Surrogate-model predictions (not first-principles results):

[ML-r2SCAN+rVV10] monolayer SnO on Cu(100): unrelaxed work of adhesion = 1.24 J m-2
[ML-r2SCAN+rVV10] ML MoSSe (Se side down) supported on Mg(10-10): unrelaxed work of adhesion = 0.53 J m-2
[ML-r2SCAN+rVV10] monolayer GaS on NiSi2(110): unrelaxed work of adhesion = 0.31 J m-2
[ML-r2SCAN+rVV10] monolayer α-In2Se3 (tetrahedral In down) on Ag(100): unrelaxed work of adhesion = 0.56 J m-2
[ML-r2SCAN+rVV10] ML MoSe2 supported on Cu(110): unrelaxed work of adhesion = 1.01 J m-2
[ML-r2SCAN+rVV10] ML SnSe2 supported on WSi2(110): unrelaxed work of adhesion = 2.58 J m-2
[ML-r2SCAN+rVV10] monolayer Sb2Te3 on Pb(110): unrelaxed work of adhesion = 0.47 J m-2
[ML-r2SCAN+rVV10] ML WS2 supported on Ir(100): unrelaxed work of adhesion = 1.66 J m-2